Machine-learning estimates, not calculations

3C-SiC, In on Si moving with a neighbouring V_Si in the 0 charge state by estimated r2SCAN => migration barrier 5.49 eV
wurtzite GaN (space group P63mc), single O atom replacing N next to substitutional Ta on the Ga site by ML-estimated HSE06 => E_B (neutral) 0.28 eV
wurtzite AlN (space group P63mc), Y on Al's site next to interstitial Cl by estimated HSE06 => binding energy (Fermi level at mid-gap) 0.45 eV
β-Si3N4 (space group P63/m), nearest-neighbour pair of La on the Si sublattice and Te on the N sublattice by surrogate HSE06 (remark: shallow levels aren't counted) => ε(+3/+2) above the valence band maximum 0.44 eV
monoclinic ZrO2, single N interstitial directly beside Si at a site normally held by O by ML-HSE06 (remark: shallow levels aren't counted) => E(-3/-4) − E_VBM 4.39 eV
hexagonal boron nitride, defect pair of the vanadium interstitial and a vacancy on the boron sublattice by ML-HSE06 => pairing energy for (V(B)–vanadium(i)) (q = 0) from V(B) (q = -1) + vanadium(i) (q = +1) (positive = bound) 6 eV
polar orthorhombic HfO2, single W atom replacing Hf with one S atom in place of a host O atom as its nearest neighbour by estimated HSE06 => binding energy (positive if they attract) (between neutral defects) 0.7 eV
orthorhombic Si2N2O, vacancy on the Si sublattice and one Ti atom in place of a host Si atom side by side by estimated HSE06 (remark: shallow levels aren't counted) => thermodynamic charge transition level (+1/0) from the valence band 1.09 eV
rhombohedral LaAlO3, Cu substituting for Al immediately neighbouring the Sr-on-Al substitution by ML-HSE06 (remark: shallow levels aren't counted) => depth of the -2/-3 level below the CBM 2.22 eV
sapphire (Al2O3), Mg on the Al sublattice as a nearest neighbour of Be substituting for Al by ML-HSE06 (remark: shallow levels aren't counted) => location of ε(0/-1) above the valence band edge 1.35 eV
Sc2O3 (space group Ia-3), Mo in interstitial configuration [+1], bixbyite by surrogate r2SCAN => hopping barrier for long-range diffusion 1.81 eV
zinc-blende GaAs, Be_Ga-In_Ga pair by estimated HSE06 => binding energy of the neutral pair 0.02 eV
C (space group Fd-3m), S_C-Sb_C pair by ML-predicted HSE06 => binding energy for S_C(-1) + Sb_C(+1) → S_C–Sb_C(0) 2.77 eV
rock-salt MgO, B_Mg-Sn_Mg complex by ML-predicted HSE06 (remark: shallow levels aren't counted) => transition level above valence band (+3/+1) 3.75 eV
HfZrO4 (space group Pc), first-neighbour pair formed by a single Mn atom replacing Zr and an extra F atom between lattice sites, an ordered alloy by ML-HSE06 => binding energy (positive if they attract) (Mn_Zr(0) + F_i(0) → Mn_Zr–F_i(0)) 0.63 eV